# Output of a DFT surrogate (not calculations)

compound	symmetry	functional	visible light transmission (VLT) through a 10 nm film [%]
titanium zinc telluride (Ti2ZnTe6)	No. 162	ML-r2SCAN+rVV10	36.3